Surrogate-model predictions

When Pm-3m RuAl(110) on P63/mmc Li3P(0001) is calculated with ML-estimated r²SCAN+rVV10 (remark: this method failed a lab check: work of separation), the work of separation is 1.4 J m-2.
We ran ML-estimated r²SCAN+rVV10 on Pm-3m ThRh3(100) on Pnma SrZrO3(010) (remark: this method failed a lab check: work of separation) and found that its work of separation is 2.4 J m-2.
We ran ML-estimated r²SCAN+rVV10 on Pm-3m TiTc(111) on Pmn21 Ag3PS4(010) (remark: this method failed a lab check: work of separation) and found that its work of separation is 3.1 J m-2.
When F-43m YNiSb(110) on I-42d ZnGeAs2(110) is calculated with ML-estimated r²SCAN+rVV10, the work of separation is 1.6 J m-2.
When P63/mmc Cr2AlC(0001) on Pm-3m FeNi3(110) is calculated with ML-estimated r²SCAN+rVV10, the work of separation is 5.4 J m-2.
We ran ML-estimated r²SCAN+rVV10 on I4/mcm Cr5B3(001) on Pm-3m NbIr3(100) and found that its work of separation is 6.6 J m-2.
We ran ML-estimated r²SCAN+rVV10 on Fm-3m CaSe(100) on Pnma MoO3(100) and found that its work of separation is 0.4 J m-2.
We ran ML-estimated r²SCAN+rVV10 on P63/mmc Er(10-10) on Pnnm FeP2(101) (remark: this method failed a lab check: work of separation) and found that its work of separation is 3.8 J m-2.
We ran ML-estimated r²SCAN+rVV10 on Amm2 BaTiO3(010) on F-43m GaP(100) and found that its work of separation is 0.7 J m-2.
When the rock salt-type TaN(001)/Nb(110) interface is calculated with ML-estimated r²SCAN+rVV10 (remark: this method has passed no lab check, and failed one on pairs that react), the work of separation is 3.3 J m-2.
When Fm-3m Li2S(110) on Pca21 CoAsS(120) is calculated with ML-estimated r²SCAN+rVV10, the work of separation is 0.6 J m-2.
We ran ML-estimated r²SCAN+rVV10 on Pnma TiSi(110) on P-3m1 Ba5Ta4O15(0001) (remark: this method failed a lab check: work of separation) and found that its work of separation is 1 J m-2.
When Pm-3n Nb3Te(111) on Pm-3n W(111) is calculated with ML-estimated r²SCAN+rVV10, the work of separation is 5.8 J m-2.
When Fm-3m LaMg3(111) on Fm-3m ZrB12(111) is calculated with ML-estimated r²SCAN+rVV10, the work of separation is 4.2 J m-2.
We ran ML-estimated r²SCAN+rVV10 on Fd-3m ZnAl2O4(110) on F-43m VFeSb(110) and found that its work of separation is 2.1 J m-2.
We ran ML-estimated r²SCAN+rVV10 on P42/mnm V8N(110) on Fd-3m LaMg2(110) and found that its work of separation is 2.8 J m-2.